Approximate values from a learned model for materials that may not exist (not first-principles results).

Calculations on F-43m InP(110) on R-3m YOF(0001) with ML-r2SCAN+rVV10 with HSE06 band edges yield a hole barrier from InP into YOF of 2.7 eV.
Calculations on BaAgPuS3 (P-31m) with ML-r²SCAN yield a me* of 11 m₀.